Surrogate-model predictions

surrogate HSE06 gives a single Fe atom replacing Hf adjacent to one As atom in place of a host O atom in baddeleyite-type HfO2 a binding energy (positive if they attract) (As_O(+5) + Fe_Hf(0) → As_O–Fe_Hf(+5)) of 2.23 eV.
ML-estimated HSE06 predicts that substitutional Mn on the Al site and the Li_i defect on neighbouring sites in corundum (Al2O3) has a binding energy of the +3 complex of -0.69 eV.